Output of a DFT surrogate.

Q: What does ML-r²SCAN+rVV10 give for amorphous In53P14Te18Se15 (remark: a learned potential made the glass)?
A: The formation energy is -0.29 eV/atom.

Q: What does ML-r2SCAN give for orthorhombic PtIrCoTa (Pmmm)?
A: The estimated VBM–CBM gap is 0.00 eV.